Rough figures, taken from calculations and perturbed at random.

Question: For substitutional Zn on Ge or Si sites at the Si₀.₅Ge₀.₅/Si(111) interface (sheet concentration of 1.95×10¹⁴ atoms/cm²) (remark: the alloy is an ordered stand-in), what is the partition energy (inside Si0.5Ge0.5 less inside Si) in approximate r2SCAN? Answer: -0.60 eV.
Checked the approximate r2SCAN migration barrier (in all three dimensions) for Asᵢ migration in zinc-blende ZnS (F-43m, q = -1) and got 0.6 eV.
Using approximate HSE06, we find that the binding energy (positive if they attract) (between neutral defects) for the Fe_Ga–Liᵢ complex in gallium(III) nitride is about 1.00 eV.
The approximate HSE06 value of the transition level above valence band (+1/0) for the Si_Al–V_Al complex in theta-aluminium oxide (remark: the host may rearrange around Si_Al–v_Al(+1); the host may rearrange around Si_Al–v_Al(0)) is 0.7 eV.
As for SnSe₂/MoS₂ bilayer, the electron barrier from the lower sheet into the upper with approximate r2SCAN+rVV10 with HSE06 band edges comes out at about -1.0 eV.
Method: approximate HSE06 + spin-orbit coupling; property: electron barrier from the first layer into the second; structure: Si0.09375Ge0.90625/Si on Si(001); value: about -0.12 eV.
Question: For the Zr_In–V_In complex in cubic indium sesquioxide, what is the binding energy (positive if they attract) (between neutral defects) in approximate HSE06? Answer: 1.39 eV.
The value we adopt for the approximate r2SCAN segregation energy per defect of a (10-14) grain boundary in Ru, second form, with its tight atom taken out, in a 2-fold cell is -2.13 eV.
The electron barrier for Si₃Ge(210) [diamond structure (310)] covered by Sr(10-11) (remark: this method failed a lab check: a barrier's change between two metals on one substrate), according to approximate r2SCAN+rVV10 with HSE06 band edges, is about 0.5 eV.
With exchange and correlation described by approximate HSE06 + spin-orbit coupling, the segregation energy from the bulk for substitutional P on Si site 1 of plane 4, with 4 Si nearest neighbors, in sample 3 of an amorphous Pt₀.₅₀Si₀.₅₀ contact to Si is -0.65 eV.
In the approximate r2SCAN description of Zn migration by the vacancy mechanism in Cu (Fm-3m, fcc, on Cu's site, paired with a vacancy of Cu), the vacancy formation energy is about 1.29 eV.
System: the N_O–V_O complex in hafnon (hafnium orthosilicate); functional: approximate HSE06; binding energy (positive if they attract) (between neutral defects): about 0.92 eV.
With exchange and correlation described by approximate HSE06, the binding energy (positive if they attract) (Fermi level at mid-gap) for the O_N–Si_B complex in c-boron nitride is -0.87 eV.
The approximate r2SCAN result for the segregation energy (from the interior of Si) of substitutional Mg on Ge or Si sites at the Si₀.₅Ge₀.₅/Si(111) interface (sheet concentration of 0.65×10¹⁴ atoms/cm²) (remark: the alloy is an ordered stand-in) is -0.44 eV.
The approximate r2SCAN functional places the segregation energy (from the interior of In0.25Ga0.75As) for the C-on-As substitutional defect at the interface of In₀.₂₅Ga₀.₇₅As on (001)-oriented GaAs (sheet concentration of 1.56×10¹⁴ atoms/cm²) at 0.03 eV.
What does approximate r2SCAN give for the unrelaxed work of separation of a-ZrO₂ covered by crystalline Ta₃Ag (remark: a learned potential made the glass)? 3.4 J/m².
For the segregation energy (from the interior of Si0.5Ge0.5) of Se in place of Ge or Si at the interface of Si0.5Ge0.5 on Ge(001) (1.55×10¹⁴ per cm²) (remark: the alloy is an ordered stand-in), approximate HSE06 yields about 0.01 eV.
